## B38 Ba1 N38 [P-1]
ML-r²SCAN and r²SCAN+rVV10 results
ion-clamped dielectric constant: 3.94

## Cs3Sc(AsO4)2 [P4/mmm]
ML-r²SCANh results
ion-clamped dielectric constant: 2.96

## O6 Pu2 Th1 [P-3m1]
ML-HSE06 results
ion-clamped dielectric constant: 4.99

## Cd1 Ge7 Te8 [R3m]
ML-r²SCAN results
r2SCAN-calculated ε<sub>inf</sub>: 30.1